ML-HSE06 predicts that Ti$_{15}$WS$_{32}$ (space group R$\bar{3}$m) has an estimated band gap E$_{g}$ of 0.00 eV.
ML-r2SCAN gives CaSn(BO$_{3}$)$_{2}$ (space group R$\bar{3}$) (at 300 K) an isotope-pure lattice thermal conductivity (LTC) of 11.3 W/(m·K).
ML-r2SCAN+rVV10 gives the (10-1) surface of Hf3Ti3MnFe2Cu3Ge6 (space group P21/m) an E$_{vac}$ − E$_{F}$ of 4.13 eV.
ML-r2SCAN gives Ca-doped Al at 550 K a grain boundary segregation free energy of -1.10 eV.
ML-r2SCAN gives Ta2O4(CO3) (space group P21/c) a shear modulus μ of 58 GPa.
ML-HSE06 gives BiCu$_{2}$O$_{2}$(AsO$_{4}$) (space group Pnma) an ε$_{∞}$ of 4.33.
ML-r2SCAN predicts that Th$_{4}$ZrTi$_{4}$Ni$_{2}$C$_{10}$ (space group Pmmm) has an estimated band gap E$_{g}$ of 0.00 eV.
ML-r2SCAN on a learned potential's paths predicts that migration of the Mg vacancy in BaMgO$_{2}$ (space group Pnma) (ion charge: 2, path: the easiest) has an E$_{mig}$ of 1.99 eV.